Estimated by a model fitted to DFT

ML-r2SCAN+rVV10 gives a cubic BAs(110)/cubic AlP(110) junction a work of separation of 1.44 J/m².
ML-r2SCAN+rVV10 gives a hexagonal YCu₅(10-10)/orthorhombic Nb₃B₄(001) junction a work of separation of 3.74 J/m².